# Approximate values from a learned model for possibly hypothetical materials

ML-r²SCAN+rVV10 run on HgSe3 (C2) finished: vibrational Helmholtz free energy at 298 K = -66 meV per atom